Surrogate-model predictions for real and hypothetical materials

Task: estimate the ML-r²SCAN+rVV10 with HSE06 band edges result for the cubic Ag (110)/tetragonal MgSiAs$_2$ (100) contact (remark: this method failed a lab check).
Answer: Schottky barrier to the conduction band 0.98 eV